Estimated by a model fitted to DFT

Task: estimate the ML-estimated HSE06 result for a complex of C substituting for As and a H interstitial in zinc-blende GaAs.
Answer: binding energy (positive if they attract) (C_As(-1) + H_i(+1) → C_As–H_i(0)) 1.36 eV

Task: estimate the surrogate HSE06 result for a complex of one Sr atom in place of a host Hf atom and interstitial Mn at nearest-neighbour separation in polar orthorhombic HfO2.
Answer: reaction energy gain for Sr_Hf(-2) + Mn_i(-3) → Sr_Hf–Mn_i(-5) -0.41 eV

Task: estimate the ML-predicted HSE result for a K interstitial defect neighboring a vanadium interstitial defect in h-BN (P6_3/mmc).
Answer: association energy for K_i⁺ + vanadium_i²⁺ -> (K_i–vanadium_i)³⁺ (isolated defects minus complex) -1.22 eV

Q: What does surrogate HSE06 give for C on N's site next to W on Ga's site in wurtzite GaN?
A: The neutral complex dissociation energy is 3.16 eV.